At the ML-r²SCAN+rVV10 level, hexagonal YSi₂(101̄1) grown on monoclinic Te₂O₅(001) shows an interfacial dipole of -1.46 eV. According to ML-r²SCAN+rVV10 and r²SCAN, BaAg2SnSeO3 (P1) has a highest transverse thin-film piezoelectric coefficient e31,f of 0.51 C/m². At the ML-r2SCAN meta-GGA level, Ge4 Pd5 Zr2 (Fmmm) shows an interband ε2 at 3 eV of 13.1. At the ML-r2SCAN meta-GGA level, Mg1 Pd4 Ta1 (C2/m) shows a R at λ = 650 nm of 53.6 %.